A fitted model's guesses for possibly hypothetical materials (not first-principles results).

[ML-r2SCAN meta-GGA] trigonal MgZrNi2Sn2 (P-31m, #162), V_Zr^×, Zr-rich chemical potentials: defect formation energy = 3.20 eV